Surrogate-model predictions

| compound | method | remark | work of separation [J m⁻²] |
|---|---|---|---|
| Nb3Au(110) [Pm-3n]/CdCN2(01-12) [R-3m] | ML-r²SCAN+rVV10 | this method failed a lab check: work of separation | 2.47 |
| Sr3SiO(100) [Pnma]/Cu2GeS3(010) [Cc] | ML-r²SCAN+rVV10 | - | 1.89 |
| AgMg(110) coating on Ru-terminated RuSi(111) (caesium chloride type) | ML-r²SCAN+rVV10 | this method has passed no lab check, and failed one on pairs that react | 2.66 |
| Nb(110) [Im-3m]/TiC(100) [Fm-3m] | ML-r²SCAN+rVV10 | - | 3.88 |
| I4/mmm MoSi2(110) on R-3 ZnGeO3(0001) | ML-r²SCAN+rVV10 | this method failed a lab check: work of separation | 1.16 |
| Co(110) [Fm-3m]/RbHoSe2(10-14) [R-3m] | ML-r²SCAN+rVV10 | this method failed a lab check: work of separation | 1.38 |
| MoC(11-20) [P-6m2]/NbAs(001) [I4_1md] | ML-r²SCAN+rVV10 | - | 4.62 |
| Te2O5(001) [P2_1]/YScO3(110) [Pnma] | ML-r²SCAN+rVV10 | - | 1.78 |